compound; space group; theory; mh* [m_e]
tetragonal NaCuPS4; I4/mcm; ML-DFT (r2SCAN); 2.26
triclinic SrVMoO6; P1; ML-r2SCAN+U; 9.9
tetragonal Bi2HO2F; P41212; ML-r2SCAN+U; 2.26
monoclinic BeGa2Br6Cl2; C2/m; ML-r2SCAN+U+rVV10; 4.0
InCo3FeO8; C2/m; ML-r2SCAN+U; 3.03
AgNiCoO4; P2/m; ML-DFT (r2SCAN); 1.77
Rb2Zr(ClO3)6; R-3; ML-DFT (r2SCAN); 18.1
LaNd2C6N11; Pca21; ML-DFT (r2SCAN); 3.4